A fitted model's guesses for known or invented materials (not first-principles results).

[ML-HSE06] MgOPY [C2, no. 5], O monovacancy (remark: further charges may be stable): transition level above valence band (+1/0) = 1.26 eV
[ML-HSE06] Se [P3121], interstitial H (remark: further charges may be stable): transition level above valence band (+1/0) = 0.71 eV
[ML-r2SCAN with HSE06 band edges] GaBP2 [I-42d], P on B's site (remark: further charges may be stable): transition level above valence band (+1/0) = 1.44 eV
[ML-HSE06] CaH6LaNa [P3, no. 143], H monovacancy (remark: further charges may be stable): transition level above valence band (+1/0) = 3.02 eV
[ML-HSE06] Ag2InAlO4 [P-3m1], interstitial H (remark: further charges may be stable): transition level above valence band (+1/0) = 1.97 eV
[ML-DD-RSH-CAM] GaIn7P8 [F-43m, no. 216], P monovacancy (remark: further charges may be stable): transition level above valence band (+1/0) = 1.11 eV
[ML-HSE06] AgCd2GaS4 [I-42m, no. 121], Si atom occupying a Ga lattice site (remark: further charges may be stable): transition level above valence band (+1/0) = 2.09 eV
[ML-r2SCAN+rVV10 with HSE06 band edges] Ba2CaBi2 [Cmc21], La on Ca's site (remark: further charges may be stable): transition level above valence band (+1/0) = 1.33 eV
[ML-DD-RSH-CAM] CdSe2Zn [Cm, no. 8], Zn-on-Se antisite (remark: further charges may be stable): transition level above valence band (+1/0) = 1.85 eV
[ML-DD-RSH-CAM] O4ScV [I41/amd, no. 141], Mg atom occupying a vanadium lattice site (remark: further charges may be stable): transition level above valence band (+1/0) = 2.28 eV
[ML-HSE06] Ge3Pb3S14Y3 [P21/c, no. 14], vanadium atom occupying a Ge lattice site (remark: further charges may be stable): transition level above valence band (+1/0) = 0.45 eV
[ML-HSE06] CdMgN4Ti2 [Pna21, no. 33], Al atom occupying a Mg lattice site (remark: further charges may be stable): transition level above valence band (+1/0) = 3.11 eV
[ML-r2SCAN+rVV10 with HSE06 band edges] Cd4MgSe5 [I-4, no. 82], Al atom occupying a Mg lattice site (remark: further charges may be stable): transition level above valence band (+1/0) = 1.93 eV
[ML-HSE06] La2Rb2S12Sb3Y [P1, no. 1], Te atom occupying a Sb lattice site (remark: further charges may be stable): transition level above valence band (+1/0) = 1.33 eV
[ML-r2SCAN+rVV10 with HSE06 band edges] Cd4MgS5 [R3m, no. 160], Sc atom occupying a Cd lattice site (remark: further charges may be stable): transition level above valence band (+1/0) = 2.37 eV
[ML-HSE06] Ni3S8Ta2 [Pbam, no. 55], W atom occupying a Ta lattice site (remark: further charges may be stable): transition level above valence band (+1/0) = 0.89 eV